Estimates for ideal, clean interfaces

| Compound | Method | Remark | Ideal work of separation (W_sep) [J m⁻²] |
|---|---|---|---|
| film of PdGa(100) [P2₁3] on PbF₂(111) [Fm3̄m] | ML-predicted r2SCAN+rVV10 | this method failed a lab check: work of separation | 0.56 |
| film of RbLaO₂(0001) [R3̄m] on BaZnOS(110) [Cmcm] | ML-predicted r2SCAN+rVV10 | - | 0.43 |